Surrogate-model predictions

ML-r2SCAN+rVV10 run on Pm-3m Mg3NF3(100) on Pm-3m RbAu(110) finished: work of separation W_sep = 0.45 J/m²
ML-r2SCAN+rVV10 run on Fm-3m BaS(100) on Pnnm RuAs2(101) finished: work of separation W_sep = 0.78 J/m²
ML-r2SCAN+rVV10 run on tetragonal TiGa₃(001)/tetragonal CoPt(101) interface finished: work of separation W_sep = 4.15 J/m²
ML-r2SCAN+rVV10 run on Pnnm CaCl2(010) on P63/mmc WS2(0001) finished: work of separation W_sep = 0.15 J/m²
ML-r2SCAN+rVV10 run on rhombohedral NaYS₂(0001)/rhombohedral Ba₂PCl(0001) interface finished: work of separation W_sep = 0.15 J/m²
ML-r2SCAN+rVV10 run on face-centered cubic Pt(100)/orthorhombic ZrGe₂(010) interface finished: work of separation W_sep = 4.52 J/m²
ML-r2SCAN+rVV10 run on t-HfO₂(100)/trigonal Li₂ZrF₆(10-10) interface finished: work of separation W_sep = 1.04 J/m²
ML-r2SCAN+rVV10 run on tetragonal Zr₂Si(101)/loellingite FeAs₂(010) interface (remark: this method failed a lab check: work of separation) finished: work of separation W_sep = 2.97 J/m²
ML-r2SCAN+rVV10 run on body-centered cubic Mo(110)/orthorhombic Zr₃AlN(021) interface finished: work of separation W_sep = 4.31 J/m²
ML-r2SCAN+rVV10 run on rhombohedral Ba₃Nb₂O₈(01-12)/tetragonal ThOS(001) interface finished: work of separation W_sep = 0.93 J/m²
ML-r2SCAN+rVV10 run on Al3Sc(111) on HfSiO4(101) (zircon structure) (remark: this method failed a lab check: a work of adhesion's change between two substrates) finished: work of separation W_sep = 1.54 J/m²
ML-r2SCAN+rVV10 run on α-SrBr₂(100)/cubic Rb₂PtCl₆(111) interface finished: work of separation W_sep = 0.36 J/m²
ML-r2SCAN+rVV10 run on tetragonal NbP(101)/orthorhombic Pt₂Ge₃(100) interface finished: work of separation W_sep = 3.34 J/m²
ML-r2SCAN+rVV10 run on cubic TiRu(110)/body-centered cubic Li(100) interface finished: work of separation W_sep = 2.17 J/m²
ML-r2SCAN+rVV10 run on tetragonal Hf₂Si(101)/tetragonal MgF₂(100) interface (remark: this method failed a lab check: work of separation) finished: work of separation W_sep = 0.72 J/m²
ML-r2SCAN+rVV10 run on Fm-3m LaS(100) on Cmcm ZrSi2(001) finished: work of separation W_sep = 1.43 J/m²